# Output of a DFT surrogate for materials that may not exist (not simulated directly)

[ML-HSE06+SOC] In0.6875Al0.3125As0.75P0.25/In0.5625Al0.4375P on InP(001) (remark: this method failed a lab check): electron barrier from the first layer into the second = 0.32 eV
[ML-HSE06+SOC] Hg0.375Cd0.125Mg0.5Te/indium antimonide interface grown on CdSe0.1875Te0.8125(110) (remark: this method failed a lab check): electron barrier from the first layer into the second = -0.39 eV
[ML-HSE06+SOC] AlGaAs (Al content 31.25%)/ZnMgS (Zn content 12.5%) interface grown on Hg0.625Zn0.375S(001) (remark: this method failed a lab check): electron barrier from the first layer into the second = 0.25 eV
[ML-HSE06+SOC] InGaAs (In content 12.5%)/InAlAs (In content 6.25%) interface grown on GaAs(001) (remark: this method failed a lab check): electron barrier from the first layer into the second = 0.28 eV
[ML-HSE06+SOC] Si0.625Ge0.3125Sn0.0625/Al0.75Ga0.25As0.75P0.25 interface grown on Si(001) (remark: this method failed a lab check): electron barrier from the first layer into the second = 0.12 eV
[ML-HSE06+SOC] In0.125Ga0.875As0.6875Sb0.3125/GaAsSb (Sb content 18.75%) interface grown on InAs0.8125Sb0.1875(110) (remark: this method failed a lab check): electron barrier from the first layer into the second = -0.07 eV
[ML-HSE06+SOC] InGaAs (In content 37.5%)/GaAsP (P content 37.5%) interface grown on GaAs(110) (remark: this method failed a lab check): electron barrier from the first layer into the second = 0.38 eV
[ML-HSE06+SOC] In0.375Ga0.625As0.8125Sb0.1875/ZnSe0.375Te0.625 on GaAs(001) (remark: this method failed a lab check): electron barrier from the first layer into the second = 0.79 eV
[ML-HSE06+SOC] germanium/SiGe (Ge content 6.25%) interface grown on GaAs(110) (remark: this method failed a lab check): electron barrier from the first layer into the second = -0.42 eV
[ML-HSE06+SOC] ZnCdSe (Zn content 81.25%)/ZnSSe (Se content 37.5%) interface grown on GaAs(001) (remark: this method failed a lab check): electron barrier from the first layer into the second = 0.30 eV
[ML-HSE06+SOC] InGaAs (In content 43.75%)/In0.25Al0.125Ga0.625As interface grown on In0.375Al0.625As(001) (remark: this method failed a lab check): electron barrier from the first layer into the second = 0.20 eV
[ML-HSE06+SOC] indium arsenide/CdMgSe (Cd content 12.5%) interface grown on InP(110) (remark: this method failed a lab check): electron barrier from the first layer into the second = 0.98 eV
[ML-HSE06+SOC] In0.1875Ga0.8125As0.3125Sb0.6875/In0.1875Al0.8125As0.75Sb0.25 interface grown on In0.5Al0.5As(001) (remark: this method failed a lab check): electron barrier from the first layer into the second = 0.37 eV
[ML-HSE06+SOC] AlN/In0.125Ga0.875N on Mg0.1875Zn0.8125O(10−10) (remark: this method failed a lab check): electron barrier from the first layer into the second = -1.43 eV
[ML-HSE06+SOC] InGaSb (In content 18.75%)/AlGaSb (Al content 31.25%) interface grown on GaSb(001) (remark: this method failed a lab check): electron barrier from the first layer into the second = 0.36 eV
[ML-HSE06+SOC] InGaP (In content 50%)/MgSTe (Te content 12.5%) interface grown on GaAs(110) (remark: this method failed a lab check): electron barrier from the first layer into the second = 0.38 eV